monoclinic ordered Cs1.5Rb0.5NpSe3 [C2/m, monoclinic] / ML-r2SCAN meta-GGA / r2SCAN high-frequency relative permittivity 5.2
monoclinic MnC2F4 [C2/m, monoclinic] / ML-HSE06 hybrid DFT / high-frequency relative permittivity 2.2
rhombohedral Cs3LiYH15Ir2Ru [R3, rhombohedral] / ML-HSE06, on the structure from r²SCAN / ion-clamped dielectric constant from the HSE06 hybrid functional 3.5
monoclinic MgLa2O4 [C2/c, monoclinic] / ML-r²SCANh / high-frequency relative permittivity 4.0
orthorhombic Tl2AgTaS4 [Fddd, orthorhombic] / ML-r²SCAN and r²SCAN+rVV10 / high-frequency relative permittivity 6.1
trigonal BaAlCrFeF10 [P3m1, trigonal] / ML-HSE06 hybrid DFT / high-frequency relative permittivity 2.3
Rb2La2Ta2O9 [P4/mmm] / ML-HSE06 hybrid DFT / high-frequency relative permittivity 3.5
cubic MnSnGeO5 [F-43m, cubic] / ML-HSE06, on the structure from r²SCAN+U / high-frequency relative permittivity 3.5
CrVO4-type FePO4 / ML-HSE06 hybrid DFT / high-frequency relative permittivity 3.7
Mg15NiO16 [P4/mmm] / ML-r²SCAN+U and HSE06 / high-frequency relative permittivity 3.1
hexagonal K6CdTe4 [P6_3mc, hexagonal] / ML-HSE06 hybrid DFT / high-frequency relative permittivity 3.9
Zn(ON)2·N2O [Cc] / ML-r2SCAN meta-GGA / high-frequency relative permittivity 2.8
huntite-type ErAl3(BO3)4 / ML-r2SCAN meta-GGA / high-frequency relative permittivity 3.1
NaInSn2O6 [C2/c] / ML-HSE06 hybrid DFT / high-frequency relative permittivity 3.3
Sr2Ge2H7 [P-3] / ML-r2SCAN meta-GGA / r2SCAN high-frequency relative permittivity 5.1
triclinic ordered Mg0.4375Zn0.0625Cd0.5Te0.5S0.5 [P1, triclinic] / ML-r2SCAN meta-GGA / r2SCAN high-frequency relative permittivity 5.7
tetragonal Cs15GaAu12Cl6 [P4/m, tetragonal] / ML-r2SCAN meta-GGA / r2SCAN high-frequency relative permittivity 4.0
tetragonal BaTa2N4 [P4/mmm, tetragonal] / ML-r2SCAN meta-GGA / r2SCAN high-frequency relative permittivity 6.6
triclinic ordered K0.125Rb0.375Li0.5YTe2 [P-1, triclinic] / ML-r2SCAN meta-GGA / r2SCAN high-frequency relative permittivity 6.2
cubic GdCu3Fe4O12 [Im-3, cubic] / ML-r²SCAN+U and PBEsol+U / high-frequency relative permittivity 14
triclinic ScSnP3Se2S6 [P-1, triclinic] / ML-r2SCAN meta-GGA / r2SCAN high-frequency relative permittivity 6.9
tetragonal LaMgInS4 [I-4, tetragonal] / ML-r2SCAN meta-GGA / r2SCAN high-frequency relative permittivity 5.7
BaSrTeO [I-42m] / ML-HSE06 hybrid DFT / high-frequency relative permittivity 4.7
AgMgF3 [C2/c] / ML-r²SCAN and HSE06 / high-frequency relative permittivity 2.4